Machine-learning estimates for real and hypothetical materials.

Formula & Space group & Case & Theory & Defect formation energy E$_{form}$ of a closely spaced antisite pair [eV] \\
\hline
HfGe3O8 & P-1 & Hf and Ge on each other's sites, charge: 0 & ML-r2SCAN & 0.16 \\
trigonal C$_{3}$Sb$_{5}$As & No. 147 & C_As + As_C antisite pair, charge: 0 & ML-r2SCAN & 3.12 \\
cubic Co$_{2}$MnGa & No. 225 & Mn_Ga + Ga_Mn antisite pair, charge: 0 & ML-r2SCAN & 0.77 \\
CrFe5 & C2/m & Cr and Fe on each other's sites, charge: 0 & ML-r2SCAN & -0.22 \\
KLi2VS4 & I-42m & V and K on each other's sites, charge: 0 & ML-r2SCAN & 4.44 \\
Gd2MnGa6SiSe19 & Pm & Gd and Mn on each other's sites, charge: 0 & ML-r2SCAN & 1.11 \\
Nb2VO6 & R32 & Nb and V on each other's sites, charge: 0 & ML-r2SCAN+U & 0.78 \\
orthorhombic CaZnO$_{2}$ & No. 26 & Ca_Zn + Zn_Ca antisite pair, charge: 0 & ML-r2SCAN & 0.51 \\
orthorhombic Lu$_{2}$Hg$_{2}$O$_{5}$ & No. 33 & Hg_Lu + Lu_Hg antisite pair, charge: 0 & ML-r2SCAN & 1.56 \\
orthorhombic SrTm$_{5}$MgS$_{8}$ & No. 44 & Sr_Mg + Mg_Sr antisite pair, charge: 0 & ML-r2SCAN & 0.18 \\
Mn2Al3 & P4132 & Al and Mn on each other's sites, charge: 0 & ML-r2SCAN & 0.34 \\
monoclinic CoNbO$_{4}$ & No. 12 & Co_Nb + Nb_Co antisite pair, charge: 0 & ML-r2SCAN+U & 1.93 \\